AcAlTeO6 in P42nm, temperature: 300 by ML-r2SCAN => isotopically pure average lattice thermal conductivity at room temperature (r2SCAN, BTE) 6.8 W/(m·K)
Ca<sub>5</sub>Zn<sub>2</sub>Sn<sub>2</sub>SbPt<sub>9</sub> in P4/mmm by ML-r2SCAN => bulk elastic modulus 105 GPa
Zn0.875Cd0.125Se/Zn0.125Mg0.875S0.3125Se0.6875 on Zn0.875Cd0.125Se(001) by ML-HSE06 with spin–orbit coupling (remark: this method failed a lab check) => valence band offset of Zn<sub>0.875</sub>Cd<sub>0.125</sub>Se with respect to Zn<sub>0.125</sub>Mg<sub>0.875</sub>S<sub>0.3125</sub>Se<sub>0.6875</sub> 0.88 eV
Sc<sub>2</sub>Te<sub>3</sub> in Fddd, Sb<sub>Te</sub>, in the growth environment that most promotes this defect by ML-r²SCAN+rVV10 with HSE06 band edges (remark: further charges may be stable) => formation energy ΔE<sub>f</sub> with the Fermi level at the center of the bandgap 0.74 eV
amorphous Ga–Ge–O (26.8 at.% Ga, 11 at.% Ge and 62.2 at.% O) by ML-r²SCAN+rVV10 (remark: a learned potential made the glass) => modulus of elasticity 99 GPa
Sn<sub>2</sub>ZnO<sub>5</sub> in Cmcm, F<sub>O</sub> by ML-r²SCAN with HSE06 band edges (remark: further charges may be stable) => ε(+/0) − E<sub>v</sub> 2.70 eV
CdC6O4Cl2·3H2O in C2/c, Cd migration by the vacancy mechanism, charge: 2, path: the easiest by ML-HSE06 on a learned potential's paths => E<sub>m</sub> 1.21 eV
NdTcAsO in P4/nmm by ML-r2SCAN (remark: 4f levels left out) => predicted electronic band gap 0.00 eV
OsSr<sub>2</sub>OF<sub>6</sub> in Cc by ML-r2SCAN => elastic shear modulus 30.8 GPa
Ga<sub>6</sub>Ru<sub>5</sub>Sc in Immm by ML-r2SCAN => plasma frequency 3.41 eV
NbAg<sub>5</sub>Br<sub>12</sub> in P-1 by ML-r²SCAN+rVV10 => predicted electronic band gap 0.00 eV
amorphous Zr–Ti–Ba–O (18.2 at.% Zr, 11.9 at.% Ti, 4.9 at.% Ba and 65 at.% O) by ML-r²SCAN with HSE06's shift (remark: a learned potential made the glass; this method failed a lab check) => predicted E<sub>g</sub> (Tauc) 4.48 eV
CrIr on top of HfO<sub>2</sub> by ML-r2SCAN (remark: a learned potential made the glass) => unrelaxed work of separation 2.76 J m⁻²
Al<sub>3</sub>Nb<sub>2</sub>Pt in Cmmm by ML-r2SCAN => predicted electronic band gap 0.00 eV
Fm-3m Al(100) deposited on Pm-3m CsBr(110), fit 2 by ML-r²SCAN+rVV10 (remark: this method failed a lab check) => work of separation (WoS) 0.30 J m⁻²
amorphous La50Al31Hf10Ti9 oxide by ML-r²SCAN with HSE06's shift (remark: a learned potential made the glass; this method failed a lab check) => predicted E<sub>g</sub> (Tauc) 4.84 eV
Sc<sub>2</sub>B<sub>2</sub>S in P-6m2 by ML-r²SCAN+D3 => formation energy from the elements -1.33 eV per atom
BL CoOBr by ML-r²SCAN+rVV10 (remark: this method failed a lab check) => reversible work of separation per unit interface area 0.256 J m⁻²
In0.125Al0.875As0.0625Sb0.9375/In0.6875Ga0.3125As0.3125P0.6875 on InAs(001) by ML-HSE06 with spin–orbit coupling (remark: this method failed a lab check) => valence band offset of In<sub>0.125</sub>Al<sub>0.875</sub>As<sub>0.0625</sub>Sb<sub>0.9375</sub> with respect to In<sub>0.6875</sub>Ga<sub>0.3125</sub>As<sub>0.3125</sub>P<sub>0.6875</sub> 0.31 eV
IrGaSrO<sub>5</sub> in C2/c by ML-r2SCAN => electron band mass 2.34 mₑ
Al<sub>5</sub>PdRh<sub>4</sub> in P4/mmm by ML-r2SCAN => bulk elastic modulus 203 GPa
GdFe2Rh2 in I4/mmm, (102) surface by ML-r2SCAN => E<sub>vac</sub> − E<sub>F</sub> 3.76 eV
amorphous Sn–In–Si–O (26.2 at.% Sn, 4.1 at.% In, 3.7 at.% Si and 66 at.% O) by ML-r²SCAN+rVV10 (remark: a learned potential made the glass) => dens. 6.16 g/cm^3
ZrGa2 on AlGaN2(000-1) by ML-r2SCAN => areal energy density of the interface 1.07 J m⁻²